Machine-learning estimates, not calculations

{"formula": "Pm-3m TbZn(110) on P63/mcm Nb5N6(10-10)", "xc": "estimated r²SCAN+rVV10", "interface separation energy [J m-2]": 3.5}
{"formula": "LaGa₂(0001) on NbIr₃(111)", "xc": "estimated r²SCAN+rVV10", "interface separation energy [J m-2]": 3.8}
{"formula": "P-3m1 PtSe2(0001) on R-3m RbSmS2(0001)", "xc": "estimated r²SCAN+rVV10", "remark": "this method failed a lab check: work of separation", "interface separation energy [J m-2]": 0.26}
{"formula": "Cu₆Sn₅(110) on TiIr₃(110)", "xc": "estimated r²SCAN+rVV10", "interface separation energy [J m-2]": 3.95}
{"formula": "HoMg(100) on RbAlF₄(100)", "xc": "estimated r²SCAN+rVV10", "remark": "this method failed a lab check: work of separation", "interface separation energy [J m-2]": 1.03}
{"formula": "P63/mmc Ti2InN(10-10) on I4/mmm In(101)", "xc": "estimated r²SCAN+rVV10", "interface separation energy [J m-2]": 1.37}
{"formula": "SrTiO₃(100) on CsH(100)", "xc": "estimated r²SCAN+rVV10", "interface separation energy [J m-2]": 0.77}
{"formula": "trigonal Pr₂O₃(0001) on CaO(100)", "xc": "estimated r²SCAN+rVV10", "interface separation energy [J m-2]": 0.98}
{"formula": "P21/m Ta2Se3(10-1) on Ia-3 Mg3P2(110)", "xc": "estimated r²SCAN+rVV10", "remark": "this method failed a lab check: work of separation", "interface separation energy [J m-2]": 0.46}
{"formula": "LiTl(110) on t-ZrO₂(101)", "xc": "estimated r²SCAN+rVV10", "remark": "this method failed a lab check: work of separation", "interface separation energy [J m-2]": 0.83}
{"formula": "Pb₂OClF(010) on BaZrN₂(001)", "xc": "estimated r²SCAN+rVV10", "interface separation energy [J m-2]": 0.43}
{"formula": "Bi₂Ir₂O₇(110) on CaCl₂(010)", "xc": "estimated r²SCAN+rVV10", "remark": "this method failed a lab check: work of separation", "interface separation energy [J m-2]": 0.76}
{"formula": "Fm-3m Ag(111) on Fd-3m LaPt2(111)", "xc": "estimated r²SCAN+rVV10", "interface separation energy [J m-2]": 2.43}
{"formula": "Pb(110) on Ti₃B₄(001)", "xc": "estimated r²SCAN+rVV10", "interface separation energy [J m-2]": 2.06}
{"formula": "PdHg(111) on GaSb(100)", "xc": "estimated r²SCAN+rVV10", "remark": "this method failed a lab check: work of separation", "interface separation energy [J m-2]": 1.81}
{"formula": "TmAu(100) on MgCN₂(01-12)", "xc": "estimated r²SCAN+rVV10", "remark": "this method failed a lab check: work of separation", "interface separation energy [J m-2]": 1.1}
{"formula": "P63/mmc Zr(10-11) on I4/mcm Nb5Ge3(110)", "xc": "estimated r²SCAN+rVV10", "interface separation energy [J m-2]": 3.75}
{"formula": "NbPd₃(001) on Ir₃Si(101)", "xc": "estimated r²SCAN+rVV10", "interface separation energy [J m-2]": 5.33}
{"formula": "Ti₂GaN(0001) on TmMg(100)", "xc": "estimated r²SCAN+rVV10", "interface separation energy [J m-2]": 3.09}
{"formula": "I41md TaP(001) on Cmce Ta3I7(001)", "xc": "estimated r²SCAN+rVV10", "remark": "this method failed a lab check: work of separation", "interface separation energy [J m-2]": 1.14}
{"formula": "Pa(110) on Sr(10-10)", "xc": "estimated r²SCAN+rVV10", "interface separation energy [J m-2]": 1.63}
{"formula": "MnGa(001) on Al(100)", "xc": "estimated r²SCAN+rVV10", "interface separation energy [J m-2]": 4.17}
{"formula": "Zr₂InN(0001) on Bi₂Se₃(0001)", "xc": "estimated r²SCAN+rVV10", "remark": "this method failed a lab check: work of separation", "interface separation energy [J m-2]": 2.65}
{"formula": "YSb(100) on RbH(110)", "xc": "estimated r²SCAN+rVV10", "remark": "this method failed a lab check: work of separation", "interface separation energy [J m-2]": 0.58}
{"formula": "ZnGeAs₂(100) on KMgH₃(100)", "xc": "estimated r²SCAN+rVV10", "interface separation energy [J m-2]": 0.9}
{"formula": "Ni(111) deposited on ZrO₂(−111) (baddeleyite structure)", "xc": "estimated r²SCAN+rVV10", "remark": "this method failed a lab check: a work of adhesion's change between two substrates", "work of interfacial separation per unit area [J m-2]": 1.47}
{"formula": "Pnma ScAlO3(100) on R-3c AlF3(10-14)", "xc": "estimated r²SCAN+rVV10", "interface separation energy [J m-2]": 2.87}
{"formula": "Fm-3m LaMg3(110) on Fd-3m MgSc2S4(110)", "xc": "estimated r²SCAN+rVV10", "remark": "this method failed a lab check: work of separation", "interface separation energy [J m-2]": 1.28}
{"formula": "R-3c AlF3(0001) on P-3m1 SrMg2Sb2(0001)", "xc": "estimated r²SCAN+rVV10", "interface separation energy [J m-2]": 0.87}
{"formula": "BaSrTi₂O₆(100) [perovskite (110)] on NaInS₂(10-14)", "xc": "estimated r²SCAN+rVV10", "interface separation energy [J m-2]": 0.64}
{"formula": "Cu₂HgSiS₄(010) on SrCuAs(0001)", "xc": "estimated r²SCAN+rVV10", "interface separation energy [J m-2]": 0.96}
{"formula": "TaB₂(0001) on Mg₂NF(101)", "xc": "estimated r²SCAN+rVV10", "remark": "this method failed a lab check: work of separation", "interface separation energy [J m-2]": 1.24}